Rough figures, taken from calculations and perturbed at random.

The approximate HSE06 value of the complex binding energy (positive means attraction) for neutral defects for Se on Si's site next to Te on Si's site in diamond cubic Si (Fd-3m) is 1.98 eV.
The approximate HSE06 functional places the complex binding energy (positive means attraction) for neutral defects for the nitrogen–indium complex (N_O–In_Sn) in α-tin monoxide at about 0.16 eV.
The approximate r2SCAN+rVV10 with HSE06 band edges number for the valence-band edge of the film above that of the substrate of F-43m AlAs(110) on P-3m1 BaMg2As2(0001) is 0.42 eV.
For Rh Σ11(113) GB + B_i (site 1) + H_i (site 2), we find the approximate r2SCAN (Ansatz, on a learned potential's structure, mesh ang: 32) segregation energy per defect to be about -0.4 eV.
Checked the approximate HSE06 interface segregation energy E_seg with respect to bulk Si for O in an interfacial interstitial site of the Si0.75Ge0.25/Si(001) heterostructure (1.69×10¹⁴/cm²) (remark: the alloy is an ordered stand-in; a nearly equal site gives another shift) and got -0.1 eV.
The three-dimensional migration energy for V_Ti-mediated Pd_Ti diffusion in rocksalt titanium carbide (#225) (remark: The search reached its limit of time before it had tried every likely hop, so a lower path is likelier than usual; The C atoms round a vacancy of Ti can bond to each other in many ways, of which a search meets only some), according to approximate r²SCAN, is about 6.76 eV.
The value we adopt for the approximate HSE06 metastable (3+/2+) thermodynamic transition level below the conduction band edge of the nitrogen–gallium complex (N_O–Ga_Sn) in rutile tin dioxide (remark: Ga_Sn–N_O(+3) has rearranged away from the named sites) is 1.06 eV.
Using approximate HSE06, we find that the (2+/+) thermodynamic transition level below the conduction band edge for the vacancy–yttrium complex (V_O–Y_Ge) in α-quartz germanium dioxide (#152) (remark: a lower state of Y_Ge–v_O(+2) may be missing) is about 4.4 eV.
The approximate HSE06 prediction for the metastable (2+/+) thermodynamic transition level below the conduction band edge of the fluorine–fluorine complex (F_O–F_O) in rocksalt magnesium oxide is about 0.82 eV.
Question: For the phosphorus–nitrogen complex (P_Si–N_C) in zincblende silicon carbide, what is the metastable (2+/+) thermodynamic transition level above the valence band edge in approximate HSE06? Answer: 2.2 eV.
When diffusion of interstitial potassium in 3C-silicon carbide (#216, singly positive, unpaired electrons: 2) (remark: If the spin changes on the way, to 0 unpaired electrons, the barrier in r2SCAN could be as low as 1.42 eV; If the spin changes on the way, to 0 unpaired electrons, the barrier in HSE06 could be as low as 1.24 eV) is treated with approximate HSE06, the three-dimensional migration energy is 1.6 eV.
What does approximate PBE0 give for the complex binding energy (positive means attraction) for Mg_Al^{-} + Zr_Al^{0} → (Mg_Al-Zr_Al)^{-} of Mg on Al's site next to Zr on Al's site in wurtzite AlN (P63mc)? 0.2 eV.
The approximate r²SCAN prediction for the intergranular segregation free energy of I-doped Mo at 600 K is about -1.80 eV.
What does approximate r²SCAN give for the vacancy–solute binding energy (positive values indicate attraction) of Cr migration by the vacancy mechanism in Mo (Im-3m, bcc, on Mo's site, paired with a vacancy of Mo)? 0.04 eV.
In this work, the valence-band edge of the film above that of the substrate for Cmcm Sr2Ta2O7(010) on P-3m1 CaMg2Bi2(0001) at the approximate r2SCAN+rVV10 with HSE06 band edges level is -4.6 eV.
